Estimates for ideal, clean interfaces

[estimated r2SCAN+rVV10] platinum monogermanide (001) [Pnma]/Hf₃AlN(001) [Cmcm] interface: work of separation = 3.17 J/m²
[estimated r2SCAN+rVV10] titanium disilicide (010) [Cmcm]/neodymium oxychloride (001) [P4/nmm] interface (remark: this method failed a lab check: work of separation): work of separation = 0.64 J/m²
[estimated r2SCAN+rVV10] copper(110) [Fm3̄m]/NdHg(111) [Pm3̄m] interface: work of separation = 2.42 J/m²
[estimated r2SCAN+rVV10] tantalum digermanide (0001) [P6₂22]/tungsten disulfide (0001) [P6₃/mmc] interface (remark: this method failed a lab check: work of separation): work of separation = 0.64 J/m²
[estimated r2SCAN+rVV10] TaN-ended ditantalum nitride (1̄21̄1)–lanthanum(001) interface (remark: this method has passed no lab check, and failed one on pairs that react): work of separation = 2.59 J/m²
[estimated r2SCAN+rVV10] nickel subsulfide (101̄1) [R32]/boron nitride (0001) [P6₃/mmc] interface (remark: this method failed a lab check: work of separation): work of separation = 0.37 J/m²
[estimated r2SCAN+rVV10] BST50(100) [I4mm] [perovskite (110)]/strontium hafnate (001) [Pnma] interface: work of separation = 2.94 J/m²
[estimated r2SCAN+rVV10] magnesium orthogermanate (110) [Fd3̄m]/yttrium scandate (001) [Pnma] interface: work of separation = 2.84 J/m²